# Learned estimates of DFT results for possibly hypothetical materials (not first-principles results)

ML-r²SCAN+rVV10 with HSE06 band edges predicts that I41/a CaMoO4(001) on R-3c Cr2O3(10-11), fit 2 has a VBO (CaMoO₄ − Cr₂O₃) of -1.83 eV. ML-r²SCAN+rVV10 with HSE06 band edges gives SrSi₆N₈(110) on top of WS₂(0001), lattice match 2 a VBO (SrSi₆N₈ − WS₂) of -1.10 eV. ML-r²SCAN+rVV10 with HSE06 band edges gives K₂S(111) on top of MgTe(112̄0), lattice match 2 a VBO (K₂S − MgTe) of 1.07 eV. ML-r²SCAN+rVV10 with HSE06 band edges predicts that CsS(101) on top of AgCoO₂(101̄0) has a VBO (CsS − AgCoO₂) of 1.09 eV. ML-r²SCAN+rVV10 with HSE06 band edges gives SrTiO₃(100) on top of GeSe(001) a VBO (SrTiO₃ − GeSe) of -2.03 eV. ML-r²SCAN+rVV10 with HSE06 band edges gives ZnSe(110) on top of CsF(100), lattice match 2 a VBO (ZnSe − CsF) of 1.27 eV. ML-r²SCAN+rVV10 with HSE06 band edges predicts that Pnnm RuP2(010) on P-3m1 SrMg2Bi2(0001) has a VBO (RuP₂ − SrMg₂Bi₂) of -1.14 eV. ML-r²SCAN+rVV10 with HSE06 band edges gives BaSiN₂(010) on top of LaOF(101) a VBO (BaSiN₂ − LaOF) of 3.84 eV. ML-r²SCAN+rVV10 with HSE06 band edges gives Ar(100) on top of rhombohedral GeTe(112̄0), lattice match 2 a VBO (Ar − GeTe) of -6.16 eV. ML-r²SCAN+rVV10 with HSE06 band edges gives SrNiF₆(112̄0) on top of hexagonal CdS(0001)B, lattice match 2 a VBO (SrNiF₆ − CdS) of -2.91 eV. ML-r²SCAN+rVV10 with HSE06 band edges predicts that Pb₂O₃(100) on top of Ge(111) has a VBO (Pb₂O₃ − Ge) of -1.34 eV. ML-r²SCAN+rVV10 with HSE06 band edges gives CaH₂(011) on top of Cs₂HgO₂(110) a VBO (CaH₂ − Cs₂HgO₂) of 0.73 eV. ML-r²SCAN+rVV10 with HSE06 band edges predicts that Fm-3m CdO(100) on P63/mmc AgCoO2(10-10) has a VBO (CdO − AgCoO₂) of 0.11 eV. ML-r²SCAN+rVV10 with HSE06 band edges predicts that Sr₃V₂O₈(011̄2) on top of GaAs(100) has a VBO (Sr₃V₂O₈ − GaAs) of -4.13 eV. ML-r²SCAN+rVV10 with HSE06 band edges predicts that Fd-3m ZnAl2O4(110) on R-3m Ba3V2O8(0001) has a VBO (ZnAl₂O₄ − Ba₃V₂O₈) of -0.47 eV. ML-r²SCAN+rVV10 with HSE06 band edges gives Ba₂SnO₄(001) on top of SrMg₂N₂(0001) a VBO (Ba₂SnO₄ − SrMg₂N₂) of -2.49 eV. ML-r²SCAN+rVV10 with HSE06 band edges predicts that Nb₂O₅(100) on top of Ba₄Ta₂O₉(0001) has a VBO (Nb₂O₅ − Ba₄Ta₂O₉) of -3.04 eV. ML-r²SCAN+rVV10 with HSE06 band edges predicts that AlInP₂(100) [zincblende (110)] on top of SrY₂O₄(100) has a VBO (AlInP₂ − SrY₂O₄) of 1.51 eV. ML-r²SCAN+rVV10 with HSE06 band edges gives Im-3 IrSb3(110) on P63mc CdS(11-20) a VBO (IrSb₃ − CdS) of 1.89 eV. ML-r²SCAN+rVV10 with HSE06 band edges predicts that Ba₂BiSbO₆(101̄4) on top of ZnTe(100) has a VBO (Ba₂BiSbO₆ − ZnTe) of -1.31 eV. ML-r²SCAN+rVV10 with HSE06 band edges predicts that R-3 CaPtF6(11-20) on Fm-3m GeTe(111) has a VBO (CaPtF₆ − GeTe) of -3.97 eV. ML-r²SCAN+rVV10 with HSE06 band edges predicts that Te(101̄0) on top of triclinic HfZrO₄(110) [baddeleyite (110)] has a VBO (Te − HfZrO₄) of 2.45 eV. ML-r²SCAN+rVV10 with HSE06 band edges gives K₂O(110) on top of hexagonal MoTe₂(0001) a VBO (K₂O − MoTe₂) of 0.18 eV. ML-r²SCAN+rVV10 with HSE06 band edges predicts that P3121 Te(10-10) on Cm ScAl3N4(010) [wurtzite (11-20)] has a VBO (Te − ScAl₃N₄) of 1.97 eV.